1. Ga₇AlB₈Se₇S₁₆O in #36: ML-HSE06 heat of formation -0.69 eV/atom
2. Cd₂Li₂CsCl₇ in #139: ML-r2SCAN+rVV10 predicted E_gap 3.44 eV
3. Al₂MgSiAs₄ in #26: ML-r2SCAN high-frequency dielectric constant ε∞ (r2SCAN) 8.5
4. BaTa4Zn3O14 in Imma: ML-r2SCAN electronic contribution to the dielectric constant 4.81
5. β-Al₁.₂₅In₀.₂₅Ga₀.₅O₃/β-Al₀.₇₅In₀.₅Ga₀.₇₅O₃ heterojunction on a (001) β-AlIn₀.₂₅Ga₀.₇₅O₃ substrate: an ML model of a dielectric-dependent hybrid with spin–orbit coupling (remark: this method failed a lab check) conduction band offset ΔEc (positive if lower in β-Al₁.₂₅In₀.₂₅Ga₀.₅O₃) -0.63 eV
6. Ag₂Mg₂Se₃ in #12: ML-r2SCAN and r2SCAN+rVV10 electronic contribution to the dielectric constant 7.37
7. Ir(111) deposited on SrO₂(001): ML-r2SCAN+rVV10 (remark: this method failed a lab check) work of interfacial separation 1.57 J m⁻²
8. Rh₃Pt₁₁CuCr in #185: ML-r2SCAN predicted E_gap 0.00 eV
9. amorphous Ag37Ga25Zn23Hf15 oxide: ML-r2SCAN with HSE06's shift (remark: a learned potential made the glass; this method failed a lab check) predicted E_Tauc 2.63 eV
10. Cr3Ru on amorphous HfO2: ML-r2SCAN (remark: a learned potential made the glass) unrelaxed work of separation 2.88 J m⁻²
11. Ba2LaInO5 in Cmc21, at 300 K: ML-r2SCAN lattice thermal conductivity without isotope scattering 2.32 W m-1 K-1
12. ordered ZnTe₀.₅Se₀.₅ in #160, point defect Fe_{Zn}: ML-r2SCAN+rVV10 with HSE06 band edges (remark: further charges may be stable) (+/0) level relative to the valence band maximum 0.21 eV
13. SeF₇B in #62: ML-HSE06+D3 predicted E_gap 7.60 eV
14. alpha-Ta, dilute Ni dopant: ML-r2SCAN enthalpy of solution from the pure element 0.19 eV
15. LaBe12Si in C2/m: ML-r2SCAN predicted E_gap 0.00 eV
16. Nb₂Ca₂O₇ in #227: ML-r2SCAN electronic contribution to the dielectric constant 5.21
17. LaSrAsS in #160: ML-r2SCAN and r2SCAN+rVV10 static εr 18.9
18. AgPd₅Ca₆ in #65: ML-r2SCAN, quasi-harmonic to first order r2SCAN-calculated average linear thermal expansivity at T = 300 K 17.3 ppm/°C
19. MoCa₄N₄ in #2: ML-r2SCAN conduction-band effective mass 1.47 mₑ
20. Cu₂LiSe₂(001) in #113: ML-r2SCAN surface energy γ 0.36 J m⁻²
21. TiSb₂(112) deposited on Si(111): ML-r2SCAN+rVV10 (remark: this method failed a lab check) work of interfacial separation 1.94 J m⁻²
22. Co₂Ba₃O₆(001) in #139, from the bulk band edges: ML-r2SCAN IP 3.28 eV
23. CuO₂C₂N₂ in #2: ML-r2SCAN+rVV10 (remark: without LO-TO splitting) maximum zone-center phonon frequency (no LO-TO splitting) 2070 cm⁻¹
24. MnS₂O₆ in #14: ML-HSE06 electronic contribution to the dielectric constant 3.79